| Crystal | Method | Remark | Electron barrier [eV] |
|---|---|---|---|
| film of Ti₃AlN(111) on rubidium auride oxide (110) | ML-r2SCAN+rVV10 with HSE06 band edges | this method failed a lab check | 0.70 |
| film of NdPt₂(100) on zinc indium telluride (100), lattice match 3 | ML-r2SCAN+rVV10 with HSE06 band edges | this method failed a lab check; 4f levels left out | 0.73 |
| film of palladium(100) on magnesium orthosilicate (100) | ML-r2SCAN+rVV10 with HSE06 band edges | this method failed a lab check | 3.81 |
| Fm-3m YB12(111) on Pa-3 PtP2(100) | ML-r2SCAN+rVV10 with HSE06 band edges | this method failed a lab check | 0.91 |
| film of tantalum carbide (100) on silicon disulfide (010) | ML-r2SCAN+rVV10 with HSE06 band edges | this method failed a lab check | 0.47 |
| film of tantalum triselenide (001) on gallium(III) sulfide (010) | ML-r2SCAN+rVV10 with HSE06 band edges | this method failed a lab check | 1.98 |
| film of scandium trialuminide (110) on distrontium silicide (001) | ML-r2SCAN+rVV10 with HSE06 band edges | this method failed a lab check | 0.34 |
| film of HoRh(100) on SiC₂N₄(111) | ML-r2SCAN+rVV10 with HSE06 band edges | this method failed a lab check; 4f levels left out | 2.16 |
| film of SRO(100) on barium magnesium tungstate (110) | ML-r2SCAN+rVV10 with HSE06 band edges | this method failed a lab check | 1.28 |
| film of AuZn(110) on BaCu₂O₂(100) | ML-r2SCAN+rVV10 with HSE06 band edges | this method failed a lab check | 1.37 |
| film of Ti₃Se₄(101̄0) on cadmium fluoride (110) | ML-r2SCAN+rVV10 with HSE06 band edges | this method failed a lab check | 0.08 |
| film of silver(100) on zinc rhodium oxide (111) | ML-r2SCAN+rVV10 with HSE06 band edges | this method failed a lab check | 1.59 |
| I4/mmm In(101) on P-3m1 BaMg2Bi2(0001) | ML-r2SCAN+rVV10 with HSE06 band edges | this method failed a lab check | 0.53 |
| film of BaMoO₃(100) on Ge₂As₂Te₅(0001) | ML-r2SCAN+rVV10 with HSE06 band edges | this method failed a lab check | -0.09 |
| film of platinum(100) on silver tetrafluoroaurate (112) | ML-r2SCAN+rVV10 with HSE06 band edges | this method failed a lab check | 1.09 |
| Fm-3m Cu(100) on Pnma P2O5(100) | ML-r2SCAN+rVV10 with HSE06 band edges | this method failed a lab check | 0.72 |
| film of scandium antimonide (100) on mercuric iodide (001) | ML-r2SCAN+rVV10 with HSE06 band edges | this method failed a lab check | 0.03 |
| film of Ag₃Sn(001) on zinc tin phosphide (101) | ML-r2SCAN+rVV10 with HSE06 band edges | this method failed a lab check | 1.03 |
| film of zirconium trialuminide (001) on trigonal germanium dioxide (101̄1) | ML-r2SCAN+rVV10 with HSE06 band edges | this method failed a lab check | 0.33 |
| film of NdZn(110) on zinc aluminum telluride (100) | ML-r2SCAN+rVV10 with HSE06 band edges | this method failed a lab check; 4f levels left out | 0.96 |
| film of tungsten disilicide (001) on KNdTe₂(0001) | ML-r2SCAN+rVV10 with HSE06 band edges | this method failed a lab check; 4f levels left out | 1.87 |
| film of niobium diselenide (0001) on lead iodide (0001) [4H polytype] | ML-r2SCAN+rVV10 with HSE06 band edges | this method failed a lab check | 1.28 |
| film of ditantalum silicide (101) on RbDyS₂(101̄1) | ML-r2SCAN+rVV10 with HSE06 band edges | this method failed a lab check; 4f levels left out | 0.31 |
| film of Ta₃Al₂C(110) on SrN₂O₆(100) | ML-r2SCAN+rVV10 with HSE06 band edges | this method failed a lab check | 1.01 |
| Fm-3m Au(100) on P-43m Cu3NbS4(100) | ML-r2SCAN+rVV10 with HSE06 band edges | this method failed a lab check | 1.12 |
| I41md NbAs(103) on P21/c LaVO4(001) | ML-r2SCAN+rVV10 with HSE06 band edges | this method failed a lab check | 1.01 |
| film of Cr₃C(001) on hexagonal boron nitride (0001) | ML-r2SCAN+rVV10 with HSE06 band edges | this method failed a lab check | 2.12 |
| film of niobium phosphide (001) on RbTmS₂(0001) | ML-r2SCAN+rVV10 with HSE06 band edges | this method failed a lab check; 4f levels left out | 3.01 |
| Fm-3m Ca(111) on R-3m Ba3V2O8(0001) | ML-r2SCAN+rVV10 with HSE06 band edges | this method failed a lab check | 0.41 |
| Pbam Ru5Si3(010) on Fm-3m BaF2(110), fit 3 | ML-r2SCAN+rVV10 with HSE06 band edges | this method failed a lab check | 3.03 |
| film of Y₅Ge₃(0001) on hexagonal molybdenum disulfide (0001), lattice match 2 | ML-r2SCAN+rVV10 with HSE06 band edges | this method failed a lab check | 0.53 |
| film of zirconium(0001) on copper tantalum sulfide (110) | ML-r2SCAN+rVV10 with HSE06 band edges | this method failed a lab check | 0.94 |